Estimated by a model fitted to DFT

Formula, Space group, System, Method, Remark, Result
monoclinic HfO2, P21/c, first-neighbour pair formed by an interstitial C atom and Ta on the Hf sublattice, ML-estimated HSE06, shallow levels aren't counted, E(+3/+1) − E_VBM 2.72 eV
Si2N2O, Cmc21, "interstitial C next to interstitial vanadium (V, which isn't a vacancy)", ML-predicted HSE06, shallow levels aren't counted, transition level above valence band (0/-1) 4.24 eV
alpha-Al2O3, R-3c, Ca replacing an Al atom next to Ni in place of one Al atom, ML-HSE06, shallow levels aren't counted, ε(-3/-4) above the valence band maximum 8.07 eV
hexagonal La2O3, P-3m1, Ba_La-Se_O pair, surrogate HSE06, shallow levels aren't counted, ε(+5/+3) referenced to the valence band edge 0.84 eV
wurtzite gallium(III) nitride, P6₃mc, vanadium in an interstitial position complexed with F in an interstitial position, ML-estimated HSE06, shallow levels aren't counted, E(2+/+) - E_VBM 1.69 eV
bulk 2H-WSe2, -, S on Se's site next to Ti on W's site, estimated HSE06, shallow levels aren't counted, transition level above valence band (-1/-2) 0.73 eV
diamond (C), -, N on C's site next to interstitial F, surrogate HSE06, shallow levels aren't counted, thermodynamic -1/-2 level above the valence band 5.21 eV
beta-Si3N4, -, nearest-neighbor pair of a Zr_Si substitution and substitutional C on the N sublattice, estimated HSE06, shallow levels aren't counted, energy of the 0/-1 transition above the valence band top 1.87 eV